Q: What does ML-r²SCAN and r²SCAN+rVV10 give for Ir2SO7 [Pmn21, no. 31]?
A: The n is 3.00.

Q: What does ML-HSE06 give for Mg(C3)2 [C2, no. 5]?
A: The n is 2.59.

Task: estimate the ML-r²SCAN and HSE06 result for BaLa2CoS5 [I4/mcm, no. 140].
Answer: n 2.51

Q: What does ML-r2SCAN give for BeCdTeMoPt2O12 [P-1, no. 2]?
A: The n is 2.40.

Q: What does ML-HSE06 give for Y2VGaTe3O16 [P-421m, no. 113]?
A: The n is 1.98.

Q: What does ML-HSE06 give for SrS4O13 [C2/c]?
A: The n is 1.520.

Task: estimate the ML-r2SCAN result for Sr2Hf3O8 [P63mc, no. 186].
Answer: n 1.88

Task: estimate the ML-r²SCAN and r²SCAN+rVV10 result for CsPtBr3 [C2/m, no. 12].
Answer: n 1.92

Task: estimate the ML-HSE06 result for CaMgF4 [P21, no. 4].
Answer: n 1.421

Task: estimate the ML-HSE06 result for RbBaNpO4 [I4mm, no. 107].
Answer: n 1.90

Task: estimate the ML-r²SCAN and r²SCAN+rVV10 result for CsMgBr3 [Pnma, no. 62].
Answer: n 1.76

Q: What does ML-PBEsol+U give for BaMg4Cr2Cu14O16 [P21, no. 4]?
A: The n is 2.71.

Q: What does ML-r²SCAN, of the electrons alone, at long wavelengths give for Zr3SnO8 [I-42m, no. 121]?
A: The n is 2.23.

Task: estimate the ML-r²SCAN+U and HSE06 result for La2(SO4)3 [R-3c].
Answer: n 1.495

Task: estimate the ML-HSE06 result for Te3SO8 [P-1, no. 2].
Answer: n 2.03

Task: estimate the ML-r²SCANh, of the electrons alone, at long wavelengths result for GeSb2O6 [Cc, no. 9].
Answer: n 2.05

Task: estimate the ML-HSE06 result for ZnAl2Cl8 [C2/c, no. 15].
Answer: n 1.636

Q: What does ML-r2SCAN give for SrZnGaSi5As2 [P-3m1, no. 164]?
A: The n is 3.39.

Q: What does ML-HSE06, on the structure from r²SCAN+U, of the electrons alone, at long wavelengths give for CoNi2O4 [I41/amd, no. 141]?
A: The n is 2.60.

Q: What does ML-HSE06 give for SmCuOTe [P4/nmm, no. 129]?
A: The n is 2.70.

Task: estimate the ML-r²SCAN and r²SCAN+rVV10 result for Li2S [Pnma].
Answer: n 2.01

Task: estimate the ML-r2SCAN result for Sr12Zn3Ga2O18 [P-1, no. 2].
Answer: n 1.88

Task: estimate the ML-HSE06 result for ordered BaTe0.8Se0.2 [I-4m2, no. 119].
Answer: n 2.29

Task: estimate the ML-r2SCAN result for MgCN2 [Pnma].
Answer: n 1.79

Q: What does ML-HSE06 give for CrPS4 [P21/c, no. 14]?
A: The n is 2.35.

Q: What does ML-r²SCANh, of the electrons alone, at long wavelengths give for ScPaS4 [R-3m, no. 166]?
A: The n is 2.79.

Task: estimate the ML-r2SCAN result for SrNiF4 [Pnma, no. 62].
Answer: n 1.563

Task: estimate the ML-HSE06 result for Cu2ZnP8 [P21/c, no. 14].
Answer: n 3.35

Task: estimate the ML-r2SCAN result for RbZr2(PO4)3 [R-3c, no. 167].
Answer: n 1.70

Task: estimate the ML-HSE06 result for CaB2N6 [Fmm2, no. 42].
Answer: n 1.90

Task: estimate the ML-HSE06 result for CdCrO4 [I41/a].
Answer: n 2.08

Task: estimate the ML-r²SCAN and r²SCAN+rVV10 result for SnP2O6 [R3].
Answer: n 1.69